## LaIrZn in Imma
ML-DFT (r2SCAN) results
optical absorption per unit volume of a small spherical particle in water between 700 and 1350 nm: 5.41 μm²/μm³